ML-r²SCAN shifted to the HSE06 gap gives BaScF$_6$ [P$\bar{1}$, No. 2] an ideal solar cell efficiency η (thickness L = 0.5 μm, direct absorption) of 9.5 %. ML-r²SCAN shifted to the HSE06 gap gives Ag2BaGeSe4 [I-42m] an ideal solar cell efficiency η (thickness L = 0.5 μm, direct absorption) of 8.8 %. ML-r²SCAN+rVV10 shifted to the HSE06 gap gives NiGeS3 [P1] an ideal solar cell efficiency η (thickness L = 0.5 μm, direct absorption) of 10.4 %. ML-r²SCAN+U+rVV10 shifted to the HSE06 gap gives K$_2$RbMn$_3$F$_9$ [R$\bar{3}$m, No. 166] an ideal solar cell efficiency η (thickness L = 0.5 μm, direct absorption) of 0.0 %.